## Ho<sub>11</sub>Mg<sub>6</sub>Ga<sub>6</sub>Ir [P4/mmm]
ML-DFT-r2SCAN results
ω<sub>p</sub>: 2.23 eV

## TaCAl<sub>2</sub> [Pm]
ML-DFT-r2SCAN results
ω<sub>p</sub>: 4.09 eV

## La2Y4Fe9Sn8 [P-6m2]
ML-DFT-r2SCAN results
ω<sub>p</sub>: 1.70 eV

## Cu<sub>5</sub>Ga [Cmmm]
ML-DFT-r2SCAN results
ω<sub>p</sub>: 8.53 eV

## ZrTi6Mn2Nb4 [I4mm]
ML-DFT-r2SCAN results
ω<sub>p</sub>: 3.43 eV

## Ca2PdSn8 [P4/mmm]
ML-DFT-r2SCAN results
ω<sub>p</sub>: 4.46 eV

## La2IrPd [Amm2]
ML-DFT-r2SCAN results
ω<sub>p</sub>: 4.44 eV

## Mo<sub>2</sub>Mn<sub>3</sub>Pt [R-3m]
ML-DFT-r2SCAN results
ω<sub>p</sub>: 2.10 eV

## CrPd<sub>2</sub>Pt<sub>3</sub> [P-3m1]
ML-DFT-r2SCAN results
ω<sub>p</sub>: 4.36 eV

## HgIn<sub>3</sub>C<sub>2</sub> [Pmma]
ML-r2SCAN, from the Fermi surface results
direction-averaged plasma frequency: 5.18 eV

## Y4AlSe3 [Cmmm]
ML-r2SCAN+rVV10 results
ω<sub>p</sub>: 3.50 eV

## Rh<sub>7</sub>Zr<sub>4</sub>Nb<sub>4</sub>Se<sub>24</sub> [R3]
ML-PBEsol, from the Fermi surface results
direction-averaged plasma frequency: 1.12 eV

## Sc5AlSe4 [I4/m]
ML-DFT-r2SCAN results
ω<sub>p</sub>: 3.53 eV

## Sr2PtSn3 [Fmmm]
ML-DFT-r2SCAN results
ω<sub>p</sub>: 2.94 eV

## LaY<sub>2</sub>AlGe<sub>2</sub> [P-6m2]
ML-DFT-r2SCAN results
ω<sub>p</sub>: 2.74 eV

## Mg<sub>8</sub>ZrAl<sub>13</sub>Au [I4/m]
ML-DFT-r2SCAN results
ω<sub>p</sub>: 4.50 eV

## LaTlNi12As7 [P3]
ML-r2SCAN, from the Fermi surface results
direction-averaged plasma frequency: 2.09 eV

## AcMn3Zn5Ga3Pd5 [C2/m]
ML-DFT-r2SCAN results
intraband plasma energy at the r2SCAN level: 3.21 eV

## TiZrC2 [P1]
an ML model of the bands' velocities (r2SCAN, with PBEsol's spin-orbit correction) results
intraband plasma energy at the r2SCAN level: 2.64 eV

## Zr<sub>3</sub>Ga<sub>4</sub> [I-43d]
ML-r2SCAN+rVV10 results
ω<sub>p</sub>: 2.70 eV

## Pt<sub>2</sub>TiSi [P6<sub>3</sub>/mmc]
ML-DFT-r2SCAN results
ω<sub>p</sub>: 2.94 eV

## Sr<sub>3</sub>Ge<sub>2</sub> [P4/mbm]
ML-DFT-r2SCAN results
ω<sub>p</sub>: 2.06 eV

## FeIr<sub>2</sub>O<sub>6</sub> [P4<sub>2</sub>/mnm]
ML-r2SCAN+U results
ω<sub>p</sub>: 1.39 eV

## Ba9Al10Zn2Au12S12 [I4/mmm]
ML-DFT-r2SCAN results
ω<sub>p</sub>: 2.96 eV

## Sr<sub>9</sub>Ca<sub>3</sub>In<sub>16</sub>Sn<sub>4</sub> [Ama2]
ML-DFT-r2SCAN results
intraband plasma energy at the r2SCAN level: 2.08 eV

## Sb3RhGa4 [Pm]
ML-DFT-r2SCAN results
ω<sub>p</sub>: 3.26 eV

## Zr<sub>3</sub>InGe<sub>4</sub> [Fmm2]
ML-DFT-r2SCAN results
ω<sub>p</sub>: 3.23 eV

## V<sub>6</sub>Ta<sub>5</sub>Al [Immm]
ML-DFT-r2SCAN results
ω<sub>p</sub>: 3.20 eV

## Ga14AuAl [P4/mmm]
ML-DFT-r2SCAN results
ω<sub>p</sub>: 9.20 eV

## BaSrHf₆Nb₂O₁₄ [C2, monoclinic]
ML-r2SCAN, from the Fermi surface results
direction-averaged plasma frequency: 1.82 eV

## Sr<sub>2</sub>Pd<sub>4</sub>Sb<sub>3</sub>As [P-4m2]
ML-DFT-r2SCAN results
ω<sub>p</sub>: 4.02 eV

## YSm<sub>7</sub>Mn<sub>5</sub> [Imm2]
ML-DFT-r2SCAN results
ω<sub>p</sub>: 1.29 eV